Neither calculated nor measured, every value below is a machine-learned model's estimate of what the named method would find. Some random noise has been added.

Entry for an interface holding an amount of carbon equivalent to 0.88 ML between Pd(001) and ZrO₂(110) (polar orthorhombic hafnia structure) (remark: this method failed a lab check: a work of adhesion's change between two substrates): ML-estimated r2SCAN+rVV10 work of separation (relaxed, with the impurity staying on whichever surface gives the lower energy) = 1.2 J m⁻².
Based on ML-estimated r2SCAN+rVV10, the relaxed work of adhesion for Ca(111) deposited over 5.0 carbon atoms per square nanometre on TiN(110) (rock salt type) (remark: this method has passed no lab check, and failed one on pairs that react) is estimated at about 2.5 J m⁻².
The ML-estimated r2SCAN+rVV10 functional places the relaxed separation work (lower of the values for leaving the impurity on the film or on the substrate) for a layer of Cu(001) on a substrate of TaN(001) (rock salt structure) with oxygen at an areal density of 4.2 nm^-2 sandwiched between them (remark: this method has passed no lab check, and failed one on pairs that react) at about 1.8 J m⁻².
For a system consisting of K(110) deposited over boron at 1.17 monolayer coverage on WSi₂(001) (molybdenum disilicide type) (remark: not checked against measurements), the ML-estimated DFT-r2SCAN impurity-modified work of separation is about 0.9 J m⁻².
ML-estimated DFT-r2SCAN work of separation for a layer of Mo(110) on a substrate of Na₂O(111) (antifluorite type) with 3.8 chromium atoms per square nanometre sandwiched between them (remark: not checked against measurements): about 1.60 J m⁻².
The ML-estimated DFT-r2SCAN data give the relaxed separation work (lower of the values for leaving the impurity on the film or on the substrate) for Pt(001) on Li-terminated LiAlO₂(101) (γ-LiAlO2 type) with 4.0 nitrogen atoms per square nanometre trapped beneath the film (remark: not checked against measurements) as 0.7 J m⁻².
We consider Ti(0001) on VSi-terminated V₃Si(001) (A15 type) with sulfur at an areal density of 7.3 nm^-2 trapped beneath the film (remark: this method has passed no lab check, and failed one on pairs that react), for which the ML-estimated r2SCAN+rVV10 relaxed work of adhesion is 2.3 J m⁻².
Method: ML-estimated DFT-r2SCAN; property: impurity-modified work of separation; structure: the Cr(110)/VC(110) (rock salt type) stack with sulfur at an areal density of 11.0 nm^-2 between the layers (remark: not checked against measurements); value: 1.4 J m⁻².
At the ML-estimated DFT-r2SCAN level, the relaxed film-substrate work of separation for an interface holding 1.12 ML of nitrogen between Pb(001) and RhSi(110) (FeSi type) (remark: not checked against measurements) is about 0.86 J m⁻².
Property: relaxed separation energy per unit area; system: a film of Ag(001) on Ta-terminated Ta₂AlC(0001) (211 MAX type) with 5.1e14 nitrogen atoms per square centimetre at the interface (remark: this method has passed no lab check, and failed one on pairs that react); ML-estimated r2SCAN+rVV10 value: about 1.8 J m⁻².
For MgO(110) (rock salt type) covered first with 7.1 hydrogen atoms per square nanometre and then with K(110) (remark: this method failed a lab check: a work of adhesion's change between two substrates), the relaxed work of separation (impurity left on the energetically preferred surface) expected from ML-estimated r2SCAN+rVV10 is about 1.6 J m⁻².
[ML-estimated r2SCAN+rVV10] The relaxed separation work (lower of the values for leaving the impurity on the film or on the substrate) for Nb(110) on MgO(001) (rock salt type) with boron at 0.56 monolayer coverage where the two meet (remark: this method failed a lab check: a work of adhesion's change between two substrates) is about 1.0 J m⁻².
